Surrogate-model predictions for materials that may not exist (not simulated directly):

Y2PbTe (space group I41/amd), neutral Te vacancy, Te-rich by ML-r2SCAN+rVV10 => formation energy 4.64 eV